Output of a DFT surrogate for known or invented materials.

ML-r²SCAN predicts that Al1 O1 Sc2 Ti1 (P4/mmm) has a rigidity modulus of 73 GPa.